Machine-learning estimates, not calculations

R-3m Ti5Al2C3(0001) on Fm-3m DyH2(111) by ML-r²SCAN+rVV10 => W_sep 2.35 J/m²
BaF2(111) (Fm-3m)/MgTe(10-10) (P63mc) interface by ML-r²SCAN+rVV10 => W_sep 0.81 J/m²
Fm-3m Co(100) on Pca21 Bi2MoO6(110) by ML-r²SCAN+rVV10 (remark: this method failed a lab check: work of separation) => W_sep 1.17 J/m²
ScAuSn(100) (F-43m)/Ca4P2O(001) (I4/mmm) interface by ML-r²SCAN+rVV10 => W_sep 1.58 J/m²
TaP(101) (I41md)/B6As(10-11) (R-3m) interface by ML-r²SCAN+rVV10 (remark: this method failed a lab check: work of separation) => W_sep 2.49 J/m²
P-3m1 CaI2(0001) on Cmc21 Ag5SbS4(010) by ML-r²SCAN+rVV10 => W_sep 0.18 J/m²
Pb(100) (Fm-3m)/KYS2(0001) (R-3m) interface by ML-r²SCAN+rVV10 (remark: this method failed a lab check: work of separation) => W_sep 0.24 J/m²
Nb3Se4(10-10) (P63/m)/CuAu(110) (P4/mmm) interface by ML-r²SCAN+rVV10 => W_sep 1.52 J/m²
Co(0001)/CuAl2-type Ta2B(101) by ML-r²SCAN+rVV10 (remark: this method has passed no lab check, and failed one on pairs that react) => W_sep 4.47 J/m²
ScS(100) (Fm-3m)/KErS2(10-14) (R-3m) interface by ML-r²SCAN+rVV10 (remark: this method failed a lab check: work of separation) => W_sep 0.65 J/m²
YCu5(0001) (P6/mmm)/In(001) (I4/mmm) interface by ML-r²SCAN+rVV10 => W_sep 2.27 J/m²
HfB12(100) (Fm-3m)/CdP2(100) (Pna21) interface by ML-r²SCAN+rVV10 (remark: this method failed a lab check: work of separation) => W_sep 1.78 J/m²